Surrogate-model predictions

ML-estimated r²SCAN+rVV10 run on P6/mmm AlB2(0001) on I41/amd Sn(101) finished: work of separation = 1.15 J m-2
ML-estimated r²SCAN+rVV10 run on PdSe(100) (P4₂/mbc)/TlErS₂(0001) (R3̄m) interface finished: work of separation = 0.44 J m-2
ML-estimated r²SCAN+rVV10 run on ScSi(010) (Cmcm)/Sr₂ZnN₂(001) (I4/mmm) interface (remark: this method failed a lab check: work of separation) finished: work of separation = 2.61 J m-2
ML-estimated r²SCAN+rVV10 run on TaN(112̄0) (P6̄2m)/SrTl(100) (Pm3̄m) interface finished: work of separation = 2.67 J m-2
ML-estimated r²SCAN+rVV10 run on Zr₂Ni(101) (I4/mcm)/TbTe(100) (Fm3̄m) interface finished: work of separation = 1.8 J m-2
ML-estimated r²SCAN+rVV10 run on RuAl(100) (Pm3̄m)/ZrRu(100) (Pm3̄m) interface finished: work of separation = 5.51 J m-2
ML-estimated r²SCAN+rVV10 run on KTaO₃(110) (Pm3̄m)/ZnGeAs₂(110) (I4̄2d) interface finished: work of separation = 0.98 J m-2
ML-estimated r²SCAN+rVV10 run on VRh₃(111) (Pm3̄m)/CaO₂H₂(0001) (P3̄m1) interface (remark: this method failed a lab check: work of separation) finished: work of separation = 0.75 J m-2
ML-estimated r²SCAN+rVV10 run on SrIn₂P₂(0001) (P6₃/mmc)/CaGa₄O₇(110) (C2/c) interface finished: work of separation = 1.63 J m-2
ML-estimated r²SCAN+rVV10 run on Ni₃B(010) (Pnma)/NbRu(110) (P4/mmm) interface finished: work of separation = 5.24 J m-2
ML-estimated r²SCAN+rVV10 run on Fe(100) (Im3̄m)/AuZn(100) (Pm3̄m) interface finished: work of separation = 3.55 J m-2
ML-estimated r²SCAN+rVV10 run on Co₂FeAl(111) (Fm3̄m)/FeF₂(110) (P4₂/mnm) interface (remark: this method failed a lab check: work of separation) finished: work of separation = 1.06 J m-2
ML-estimated r²SCAN+rVV10 run on MgB₂(101̄0) (P6/mmm)/MgO(100) (Fm3̄m) interface (remark: this method failed a lab check: work of separation) finished: work of separation = 2.11 J m-2
ML-estimated r²SCAN+rVV10 run on CoPt(100) (P4/mmm)/Lu(101̄1) (P6₃/mmc) interface finished: work of separation = 4.91 J m-2
ML-estimated r²SCAN+rVV10 run on TmAu(111) (Pm3̄m)/Ga(111) (Cmce) interface finished: work of separation = 2.46 J m-2
ML-estimated r²SCAN+rVV10 run on P63/mmc LaSeF(10-10) on F-43m NbFeSb(100) finished: work of separation = 1.16 J m-2